Estimates for ideal, clean interfaces

With ML-r2SCAN+rVV10, we obtain for tetragonal BaTiO3(100) covered by LaPt2(111) (remark: this method failed a lab check: work of separation) a work of separation of 2.68 J/m2.